Machine-learning estimates for known or invented materials (not first-principles results)

We ran ML-r2SCAN+rVV10 on Ba3CoSi3 in C2/m and found that its bulk modulus is 33.9 GPa. We ran ML-r2SCAN+rVV10 on InGaSe in P2_1/m and found that its bulk modulus is 33.5 GPa.